Estimated by a model fitted to DFT

Within ML-HSE06, the O–vacancy complex (O_N–V_O) in sinoite (Si2N2O) (remark: shallow levels aren't counted) is found to have a transition level below conduction band (0/-1) of 2.17 eV.
Within ML-HSE06, the F–Na complex (F_Ge–Na_i) in Ge (remark: shallow levels aren't counted) is found to have a transition level below conduction band (+1/0) of 0.49 eV.
The B–F complex (B_Mg–F_i) in MgO was studied in ML-HSE06 (remark: shallow levels aren't counted), where its transition level below conduction band (+2/+1) equals 6.19 eV.
The F–O complex (F_i–O_i) in C in Fd-3m, cubic was studied in ML-HSE06 (remark: shallow levels aren't counted), where its transition level below conduction band (-1/-3) equals 0.19 eV.
Within ML-estimated HSE06, the Al–In complex (Al_Hf–In_Zr) in ordered Hf0.5Zr0.5O2 in Pc, monoclinic (long-range-ordered alloy) (remark: shallow levels aren't counted) is found to have a transition level below conduction band (+1/0) of 5.05 eV.
The Lu–vacancy complex (Lu_La–V_O) in hexagonal La2O3 in P-3m1, trigonal was studied in surrogate HSE06 (remark: shallow levels aren't counted), where its transition level below conduction band (+2/+1) equals 1.43 eV.
Ni on the C site complexed with vanadium on the Si site in 4H-SiC in P6_3mc, hexagonal was studied in ML-HSE06 (remark: shallow levels aren't counted), where its transition level below conduction band (+3/+2) equals 3.02 eV.
Within ML-estimated HSE06, Se on O's site next to Sn on Hf's site in HfO2 in Pca21 (remark: shallow levels aren't counted) is found to have a transition level below conduction band (+8/+6) of 5.78 eV.
Within estimated HSE06, the Ga–P complex (Ga_Zr–P_Zr) in monoclinic ZrO2 in P2_1/c, monoclinic (remark: shallow levels aren't counted) is found to have a transition level below conduction band (+3/+2) of 5.07 eV.
The F–O complex (F_O–O_i) in low quartz (SiO2) was studied in ML-HSE06 (remark: shallow levels aren't counted), where its transition level below conduction band (0/-1) equals 5.38 eV.
The Ni–Sb complex (Ni_Si–Sb_Si) in zircon-type HfSiO4 was studied in surrogate HSE06 (remark: shallow levels aren't counted), where its transition level below conduction band (0/-1) equals 4.55 eV.
Within ML-estimated HSE06, Li on B's site next to a vacancy of B in BN in F-43m (remark: shallow levels aren't counted) is found to have a transition level below conduction band (0/-1) of 4.19 eV.
Within ML-estimated HSE06, the Ca–In complex (Ca_La–In_La) in rhombohedral LaAlO3 in R-3c, rhombohedral (remark: shallow levels aren't counted) is found to have a transition level below conduction band (0/-1) of 4.94 eV.
The Sb–Sc complex (Sb_W–Sc_W) in 2H-WSe2 was studied in ML-HSE06 (remark: shallow levels aren't counted), where its transition level below conduction band (-1/-2) equals 0.71 eV.
The Ba–Ca complex (Ba_Si–Ca_Zr) in zircon-type ZrSiO4 was studied in ML-estimated HSE06 (remark: shallow levels aren't counted), where its transition level below conduction band (-1/-2) equals 4.78 eV.
Within ML-HSE06, Hf on Ga's site next to Si on O's site in β-Ga2O3 in C2/m (remark: shallow levels aren't counted) is found to have a transition level below conduction band (+1/-1) of 1 eV.